Surrogate-model predictions

CuAu(101) on SrMoO3(110) (cubic perovskite structure) was studied in estimated r2SCAN+rVV10 (remark: this method has passed no lab check, and failed one on pairs that react), where its work of separation equals 1.25 J m-2.
I4/mmm WSi2(001) on P-3m1 Ta2C(01-11) was studied in estimated r2SCAN+rVV10, where its work of separation equals 3.76 J m-2.
Within estimated r2SCAN+rVV10, ScTe(101̄0) deposited on PtTe₂(0001) is found to have a work of separation of 0.35 J m-2.
LiGa(110) deposited on cubic TaN(100) was studied in estimated r2SCAN+rVV10, where its work of separation equals 1.66 J m-2.
PdGa(100) deposited on HfH₂(112) was studied in estimated r2SCAN+rVV10, where its work of separation equals 2.72 J m-2.
NiB(110) deposited on cubic HfO₂(110) was studied in estimated r2SCAN+rVV10 (remark: this method failed a lab check: work of separation), where its work of separation equals 1.44 J m-2.
ScRh₃(111) deposited on NbPd₃(112) was studied in estimated r2SCAN+rVV10, where its work of separation equals 4.68 J m-2.
CuAu(101) in contact with Pd-terminated PdCoO₂(0001) was studied in estimated r2SCAN+rVV10 (remark: this method has passed no lab check, and failed one on pairs that react), where its work of separation equals 3.7 J m-2.